the interface of Si1−xGex (x = 0.875) with Si1−xGex (x = 0.25) grown on GaAs(001) was studied in ML-HSE06 + spin-orbit coupling (remark: this method failed a lab check), where its valence band lineup (Si0.125Ge0.875 measured from Si0.75Ge0.25) equals 0.37 eV.

the interface of Al0.75Ga0.25As0.6875Sb0.3125 with Ge grown on InP(001) was studied in ML-HSE06 + spin-orbit coupling (remark: this method failed a lab check), where its valence band lineup (Al0.75Ga0.25As0.6875Sb0.3125 measured from Ge) equals -0.74 eV.